Cd$_{4}$Fe$_{6}$Te$_{13}$ [I-43m], Te$_{\mathrm{Fe}}$ center; ML-r²SCAN+rVV10 with HSE06 band edges (remark: further charges may be stable); (+1/0) charge transition level above the VBM 0.56 eV
Cd$_{2}$GeSiP$_{4}$ [I-4], As$_{\mathrm{Si}}$ center; ML-HSE (remark: further charges may be stable); (+1/0) charge transition level above the VBM 1.46 eV
magnesium tin nitride [I-42d], H$_{\mathrm{i}}$ center; ML-r²SCAN with HSE06 band edges (remark: further charges may be stable); (+1/0) charge transition level above the VBM 2.14 eV
barium telluride [Fm-3m], Sb$_{\mathrm{Te}}$ center; ML-DD-RSH-CAM (remark: further charges may be stable); (+1/0) charge transition level above the VBM 0.57 eV
InGa$_{2}$P$_{3}$ [Cmc2$_{1}$], P$_{\mathrm{Ga}}$ center; ML-r²SCAN with HSE06 band edges (remark: further charges may be stable); (+1/0) charge transition level above the VBM 1.13 eV
P$_{6}$H$_{18}$C$_{3}$SO$_{2}$ [C2], Vac$_{\mathrm{H}}$ center; ML-HSE (remark: further charges may be stable); (+1/0) charge transition level above the VBM 1.35 eV
β-thallium tellurite, Gd$_{\mathrm{Tl}}$ center; ML-r²SCAN with HSE06 band edges (remark: further charges may be stable; 4f levels left out); (+1/0) charge transition level above the VBM 2.49 eV
zirconium oxide [P2$_{1}$/c], S$_{\mathrm{O}}$ center; ML-HSE (remark: further charges may be stable); (+1/0) charge transition level above the VBM 1.52 eV